Predictions of a model fitted to DFT for real and hypothetical materials (not first-principles results):

Within ML-r2SCAN meta-GGA, Ni alloyed with Bi (T = 400 K) is found to have a Gibbs energy of GB segregation of -1.2 eV. Within ML-r2SCAN meta-GGA, the (102) surface of IrCdIn (Pmmm) is found to have an electron work function of 4.3 eV. monoclinic ordered Sr0.5Ca0.5NbAsO6 (C2, No. 5) was studied in ML-HSE06 hybrid DFT, where its ion-clamped dielectric constant equals 3.6. Within ML-r2SCAN meta-GGA, the V_O[0] defect in tetragonal Ba2SbO2Se2 (I4/mmm, No. 139) (oxygen chemical potential at its upper limit) is found to have a formation enthalpy of 2.8 eV.